At the ML-r2SCANh level, CsHf6Se2(CN2)3F15 in Cm, No. 8 shows a low-frequency dielectric constant of 8.8.
At the ML-r2SCAN+U+rVV10 and HSE06 level, Cs2VI4Br2 in P-1, No. 2 shows a low-frequency dielectric constant of 9.9.
At the ML-r2SCAN, with HSE06's ε∞ level, Si4Bi2O9 in R-3m, No. 166 shows a low-frequency dielectric constant of 8.5.
According to ML-r2SCAN and HSE06, Cu2Li(PO4)2 in C2/m has a low-frequency dielectric constant of 7.3.